A fitted model's guesses for known or invented materials:

* strontium lanthanum indium nitride SrLa2InN (space group P4/mmm): ML-r2SCAN+rVV10 square root of the mean-square Fermi velocity 3.1 ×10⁵ m/s